Estimates, from a fitted model

For each compound: ML-estimated formation enthalpy [eV/atom]; ML-estimated melting point [K]; ML-estimated Debye temperature [K]; ML-estimated Young modulus [gigapascals]
Te₁₇Ga₃₁ -0.30 767 207 53
I4/mmm ZrAl2.1Ga0.9 -0.56 1698 519 200
Pnma Ni₃O -0.45 1379 385 170
Dy₂Mg₃O₉Se₃ -2.42 1422 360 100
Pnma TbMn -0.07 1323 224 69
Sm₃Sb₅S₁₂ -1.05 1092 238 52
Nd₂GaBS₆ -1.58 1350 295 75
Ga₂Pd -0.51 976 247 74
KNbS₂O₇ -1.98 926 303 44
Fm-3m K3CeI6 -1.70 875 119 15
Ce₂Nb₂O₉ -3.31 1925 420 150
Pr₄Bi₃ -1.02 1895 177 73
KBiF₄ -2.63 931 255 53
MgRuF6 -2.66 933 349 56
Mg2SnRuF12 -2.88 976 371 68
P2₁/c Fe(HO)₃ -1.26 717 547 100
Sr₂C₅N₈ -0.39 994 349 56
CsTe₂H₆C₂NO₄ -0.78 531 181 16
ScI₃ (scandium(III) iodide) -1.40 1009 134 24
Cs6K3Pr2Cl15 -2.43 1019 159 21
Zn₂S₃O₈ -1.50 765 328 50
LiSeF₅ -2.15 433 233 23
Ca2Gd4Ge3La10Pd -0.50 1214 177 54
Ga₄SiO₄ -1.91 1202 408 110